ML-DFT-r2SCAN gives Rh7Nb3S20 in P2/c a total density of states (TDOS) at E_F of 0.29 per eV per atom.

ML-DFT-r2SCAN gives hexagonal barium iron silicide BaFe3Si2 in P6_3/mmc a transport spin polarization P_t of 44 %.

ML-DFT-r2SCAN predicts that monoclinic C14H10N2Se in Cm has an elastic stiffness constant C13 of 7 GPa.

ML-r²SCAN + spin-orbit coupling predicts that rhombohedral Tl2BaPo2 in R-3m has a conduction-band spin-splitting constant α of 0.000 eV Å.

ML-DFT-r2SCAN predicts that orthorhombic Hf-V compound HfV3 in Pmmn has a reflectance (λ = 550 nm) of 56 %.

ML-r²SCAN + spin-orbit coupling predicts that triclinic lanthanum aluminum tungsten nitride La2AlWN5 in P1 has a valence-band spin splitting Δ_v of 8.9 meV.

ML-DFT-r2SCAN predicts that K4Cu2AuZn in R-3m has a reflectance (λ = 550 nm) of 58 %.

ML-r²SCAN+U predicts that monoclinic Ni3Fe3Mn2MgY3O19 in Cc has a Θ_D of 588 K.

ML-r²SCAN+rVV10 predicts that rhombohedral Rb-Na-Tl-Bi compound RbNaTlBi in R3m has an electron effective mass m_n* (density of states) of 0.8 m0.

ML-r²SCAN+rVV10 predicts that a neutral oxygen-site vacancy (v_O) in monoclinic VTlOBr4 in C2 (O-rich) has a change in total magnetic moment of 1.4 μ_B.

ML-DFT-r2SCAN gives monoclinic bismuth scandium sulfide BiSc3S6 in P2_1/m a Frohlich constant for electrons of 2.2.

ML-DFT-r2SCAN predicts that cubic Co2Te6Be3ZnGa4 in F-43m has a total density of states (TDOS) at E_F of 0.13 per eV per atom.